{"compound": "(100)-oriented TaZr3N2 surface", "space_group": "P21/m", "method": "ML-r2SCAN", "surface energy [J/m2]": 2.24}
{"compound": "(110)-oriented Ga2BeO4 surface", "space_group": "Pnma", "method": "ML-r2SCAN", "surface energy [J/m2]": 1.65}
{"compound": "(110)-oriented Bi2Fr surface", "space_group": "Fd-3m", "method": "ML-r2SCAN", "surface energy [J/m2]": 0.23}
{"compound": "CaCd2Se2S", "space_group": "C2", "system": "(310) surface", "method": "ML-r2SCAN", "surface energy [J/m2]": 0.41}
{"compound": "La3Ba6Al2", "space_group": "Im-3m", "system": "(310) surface", "method": "ML-r2SCAN", "surface energy [J/m2]": 0.47}
{"compound": "PbCuBr6", "space_group": "C2/c", "system": "(011) surface", "method": "ML-r2SCAN", "surface energy [J/m2]": 0.07}
{"compound": "(10-14)-oriented Pt7Mn2Zr surface", "space_group": "R-3m", "method": "ML-r2SCAN", "surface energy [J/m2]": 1.91}
{"compound": "(100)-oriented Al16Pd7Zr6 surface", "space_group": "Fm-3m", "method": "ML-r2SCAN+rVV10", "surface energy [J/m2]": 2.10}
{"compound": "(11-1)-oriented rubidium ferrite surface", "space_group": "P21/m", "method": "ML-r2SCAN+U", "surface energy [J/m2]": 0.51}
{"compound": "PLa3", "space_group": "Cm", "system": "(100) surface", "method": "ML-r2SCAN+rVV10", "surface energy [J/m2]": 0.84}
{"compound": "(011)-oriented Mn3Th2SmC6 surface", "space_group": "Amm2", "method": "ML-r2SCAN", "surface energy [J/m2]": 1.73}
{"compound": "Sr2Pd3Al5", "space_group": "Ibam", "system": "(121) surface", "method": "ML-r2SCAN", "surface energy [J/m2]": 1.04}
{"compound": "(302)-oriented NH4BPO4F surface", "space_group": "P213", "method": "ML-r2SCAN+rVV10", "surface energy [J/m2]": 0.46}
{"compound": "(11-26)-oriented SnBa3S4 surface", "space_group": "R3m", "method": "ML-r2SCAN", "surface energy [J/m2]": 0.41}
{"compound": "Lu2Bi3", "space_group": "P4/nmm", "system": "(111) surface", "method": "ML-r2SCAN+rVV10", "surface energy [J/m2]": 0.70}
{"compound": "(031)-oriented TiMn3Ca3SrO12 surface", "space_group": "Amm2", "method": "ML-r2SCAN+U", "surface energy [J/m2]": 1.45}